Machine-learning estimates for possibly hypothetical materials

We ran ML-HSE06 on a learned potential's paths on O vacancy migration in Fe3AlO6 [Ia-3] (ion charge: -2, path: the easiest) and found that its migration barrier Em is 0.97 eV.
When amorphous Hf51N26Ti23 is calculated with ML-r2SCAN meta-GGA (remark: a learned potential made the glass), the ρ is 10.90 g/cc.
When the (11-21) face of ScNiGe [P-62m] is calculated with ML-RPBE, the nitrogen adsorption energy calculated with the RPBE functional is -0.71 eV.
When the (010) face of Er2NiS [Cmcm] is calculated with ML-r2SCAN meta-GGA, the electron work function is 2.84 eV.